In place of calculations or measurements, all entries below give a machine-learned model's estimate of what the named method would yield. Some random noise has been added.

In this work, the neutral-interstitial binding energy for a cluster of one Zn substituted next to a vacancy in Si after capturing interstitial C at the estimated HSE06 level is 5.2 eV.
For a complex of Co at an interstitial site and substitutional N on the C site at nearest-neighbour separation in 4H-SiC, the complex binding energy (sum of the two neutral formation energies minus that of the neutral pair) expected from estimated HSE06 is 1.5 eV.
Applied to a pair of adjacent defects in tetragonal SrTiO3 comprising substitutional Be on the Sr site and a single H atom replacing O, estimated HSE06 gives the neutral binding energy (referenced to the two isolated neutral defects, positive if pairing is favoured) as about 0.2 eV.
Entry for a single O interstitial placed at the Ni3Ge-on-Si(111) interface (remark: an idealized interface): estimated r2SCAN bulk-to-interface segregation energy = 0.12 eV.
When polar orthorhombic HfO2 with S on the O sublattice sitting right next to Si on the O sublattice (remark: all defects neutral) is treated with estimated HSE06, the defect-defect binding energy is 0.67 eV.
For reference, the estimated r2SCAN+rVV10 relaxed adhesion energy (work per area to split the interface, minimized over which surface keeps the impurity) for the interface between Cu(001) and CrB-type TaB(111) containing 3/4 ML of Si (remark: this method has passed no lab check, and failed one on pairs that react) is about 2.9 J/m².
The estimated r2SCAN data give the interfacial work of separation (both surfaces relaxed, impurity retained by the one that binds it more strongly) for B-ended aluminium diboride-type TaB2(0001) covered first with 0.55 ML of Ti and then with Cu(001) (remark: not checked against measurements) as 2.95 J/m².
The estimated HSE06 functional places the interstitial trapping energy for Pd at an interstitial site attached to the CV complex in germanium (remark: all defects neutral) at 3.54 eV.
